Estimates, from a fitted model

Columns: ML-estimated ionization energy [electron-volts]; ML-estimated Debye temperature [K]; ML-estimated melting point [K]
SrMg2Zn3P4 4.8 390 1572
SmH3Ba3O6 4.8 280 1364
K3Sb2I9 5.9 120 772
Li3Y3SnS7 5.4 320 1470
Mn2Se2Sm3Te4Tl 5.0 180 1448
H4Cu2C3N4Br 6.1 240 537
Ba5Hg2Sb5F (space group Cmcm) 3.3 170 1303
ZrS1.95Se0.05 6.9 280 1623